ML estimates for real and hypothetical materials (not calculations):

When manganese in platinum at 600 K is calculated with ML-r²SCAN, the Gibbs free energy of grain boundary segregation is 0.09 eV.
We ran ML-r²SCAN on a (-121)-oriented triclinic Tc2BiS3 surface in #2 and found that its work function φ is 4.70 eV.
When a Cl substitutional on O in monoclinic Sr4Cu2O7 in #14 is calculated with ML-r2SCAN with HSE06 band edges (remark: further charges may be stable), the (0/+1) donor level above the valence band is 1.32 eV.
When the (110) surface of BaSr2WN4 in Pmn21 (from the bulk band edges) is calculated with ML-HSE, the ionisation energy is 2.68 eV.
When tetragonal ScFeCoGe2 in #119 is calculated with ML-r²SCAN, the E_form is -0.36 eV/atom.
We ran ML-r2SCAN+rVV10 on Pnma Sb2Se3(101) on Pnna BiTaO4(010) (remark: this method failed a lab check) and found that its work of separation (WoS) is 0.25 J m⁻².
When tetragonal Ta3NiPt2 in #123 is calculated with ML-r²SCAN, the shear modulus is 100 GPa.
When a (21-31)-oriented hexagonal SrNi5 surface in #191 is calculated with ML-r2SCAN+rVV10, the work function φ is 3.61 eV.